Neither calculated nor measured, every value below is a machine-learned model's estimate of what the named method would find. Some random noise has been added.

Within the ML-predicted r2SCAN approximation, the interface segregation energy for interstitial molybdenum in the interfacial region of YGe (CrB type)/Si(110) (remark: an idealized interface) takes the value about -3.1 eV.
Estimated segregation energy (best interface site versus semiconductor bulk, negative values favour pile-up) for the ScPd2Ga/Si(001) heterointerface hosting an interstitial chlorine atom (remark: an idealized interface) (ML-predicted r2SCAN): -2.7 eV.
Based on ML-predicted r2SCAN, the interfacial segregation energy (energy at the preferred interface site, taking the semiconductor interior as zero) for a single sulfur interstitial at the interface between K and Si(001) (remark: an idealized interface) is estimated at -5.0 eV.
Going by ML-predicted HSE06, the interstitial detachment energy (cost of moving the added interstitial far from the cluster, all species neutral) for an interstitial aluminum atom added to the dopant-decorated vacancy SeV in Si-I should be 5.3 eV.
The ML-predicted HSE06 value of the binding energy of the complex (positive means attraction) for neutral pair from neutral constituents for interstitial H next to interstitial Li in zinc-blende SiGe (F-43m, an ordered alloy) is 0.6 eV.
